Surrogate-model predictions

compound & theory & remark & W_sep [J m-2] \\
\hline
KMgH3(100) (Pm-3m) on top of Ge(100) (Fd-3m) & estimated r2SCAN+rVV10 & - & 1.28 \\
LiPd(10-11) (P-6m2) on top of TiRe(110) (Pm-3m) & estimated r2SCAN+rVV10 & - & 3.32 \\
Be(0001) on Nb2C(0001) (anti-CdI2 structure) & estimated r2SCAN+rVV10 & this method has passed no lab check, and failed one on pairs that react & 4.5 \\
film of Ba(110) on orthorhombic perovskite-type LaGaO3(100) & estimated r2SCAN+rVV10 & this method failed a lab check: a work of adhesion's change between two substrates & 1.71 \\
LaMg(110) (Pm-3m) on top of Ta2C(0001) (P-3m1) & estimated r2SCAN+rVV10 & - & 2.91 \\
YOF(0001) (R-3m) on top of PrCuS2(001) (P2_1/c) & estimated r2SCAN+rVV10 & - & 0.45 \\
film of Co(0001) on ruthenium diboride-type OsB2(110) & estimated r2SCAN+rVV10 & this method has passed no lab check, and failed one on pairs that react & 3.93 \\
ScS(100) (Fm-3m) on top of ZrO2(100) (P4_2/nmc) & estimated r2SCAN+rVV10 & this method failed a lab check: work of separation & 1.18 \\
Pt3Ge(112) (I4/mcm) on top of Al(100) (Fm-3m) & estimated r2SCAN+rVV10 & - & 3.93 \\
film of Hf(0001) on Co2Si-type Ni2Si(210) & estimated r2SCAN+rVV10 & this method has passed no lab check, and failed one on pairs that react & 4.38 \\
film of CuPd(110) on MoN-terminated δ-MoN-type MoN(11−20) & estimated r2SCAN+rVV10 & this method has passed no lab check, and failed one on pairs that react & 3.24 \\
PrPt2(100) (Fd-3m) on top of GaAs(100) (F-43m) & estimated r2SCAN+rVV10 & this method failed a lab check: work of separation & 2.75 \\
Pt(100) (Fm-3m) on top of YSi2(001) (I4_1/amd) & estimated r2SCAN+rVV10 & - & 5.9 \\
Ge3N4(10-10) (P31c) on top of BaZnF4(010) (Cmc2_1) & estimated r2SCAN+rVV10 & - & 1.02 \\
CuGaO2(01-12) (R-3m) on top of SiC(110) (F-43m) & estimated r2SCAN+rVV10 & - & 2.07 \\
GaSb(110) (F-43m) on top of WSe2(0001) (P6_3/mmc) & estimated r2SCAN+rVV10 & - & 0.24 \\
TbMg(100) (Pm-3m) on top of InPO4(011) (Cmcm) & estimated r2SCAN+rVV10 & this method failed a lab check: work of separation & 3.82 \\
TaO2(110) (P4_2/mnm) on top of LiTl(110) (Pm-3m) & estimated r2SCAN+rVV10 & - & 1.14 \\
MoSi2(110) (I4/mmm) on top of Be(0001) (P6_3/mmc) & estimated r2SCAN+rVV10 & - & 3.03 \\
LuIr2(100) (Fd-3m) on top of Ca(111) (Fm-3m) & estimated r2SCAN+rVV10 & - & 2.74 \\
RuB2(110) (Pmmn) on top of YbSi2(10-11) (P6/mmm) & estimated r2SCAN+rVV10 & - & 2.52 \\
Nb3Te(100) (Pm-3n) on top of TiIr3(110) (Pm-3m) & estimated r2SCAN+rVV10 & - & 5.4 \\
Pnnm CrB4(100) on I4/mcm Mo2B(101) & estimated r2SCAN+rVV10 & - & 5.25 \\
TiN(100) (Fm-3m) on top of YGa2(0001) (P6/mmm) & estimated r2SCAN+rVV10 & - & 1.65 \\
Ag2BaSnSe4(001) (I222) on top of SrMoO4(112) (I4_1/a) & estimated r2SCAN+rVV10 & - & 0.73 \\
Pm-3m CuAu3(111) on Pmc21 ScAlN2(100) [wurtzite (11-20)] & estimated r2SCAN+rVV10 & this method failed a lab check: work of separation & 1.67 \\
I4/m Nb5Se4(100) on Pna21 BiInO3(010) & estimated r2SCAN+rVV10 & this method failed a lab check: work of separation & 0.89 \\
Zr2Si(211) (I4/mcm) on top of Tm(10-11) (P6_3/mmc) & estimated r2SCAN+rVV10 & - & 2.76 \\
ScAuSn(110) (F-43m) on top of In4Te3(010) (Pnnm) & estimated r2SCAN+rVV10 & - & 1.01 \\
YPt2(110) (Fd-3m) on top of TlI(001) (Cmcm) & estimated r2SCAN+rVV10 & this method failed a lab check: work of separation & 1.02 \\
film of Pt3Sn(111) on TaN-terminated ε-Fe2N-type Ta2N(10−11) & estimated r2SCAN+rVV10 & this method has passed no lab check, and failed one on pairs that react & 3.1 \\
Pmmn Cu3Ge(001) on R-3 BiI3(01-12) & estimated r2SCAN+rVV10 & this method failed a lab check: work of separation & 0.76 \\